Estimated by a model fitted to DFT

estimated r2SCAN predicts that chromium migration by the interstitial mechanism in AlN in P63mc (wurtzite, charge +1) has a hopping barrier for long-range diffusion of 2.15 eV.

ML-predicted HSE06 hybrid DFT gives a vanadium atom occupying a Si lattice site adjacent to the Ni interstitial in 4H-SiC a pair binding energy (positive = bound) for neutral defects of 0.79 eV.

ML-estimated HSE06 gives P at a site normally held by Si and the As-on-O substitution on neighbouring sites in hafnon (HfSiO4) (remark: shallow levels aren't counted) a transition level for +4/+3 relative to the VBM of 1.32 eV.

ML-estimated HSE06 gives a complex of F substituting for O and an extra, interstitial Li atom in Hf0.5Zr0.5O2 in hafnia's polar orthorhombic form, with Hf and Zr in alternate (001) planes (remark: shallow levels aren't counted) a transition level for +2/0 relative to the VBM of 4.94 eV.